Calculated results with some random noise added

The nearest-neighbour pair of the Ta-on-Hf substitution and Al substituting for Hf in HfO2 (space group Pca21) was studied in approximate HSE06, where its binding energy in the neutral charge state equals 4.08 eV.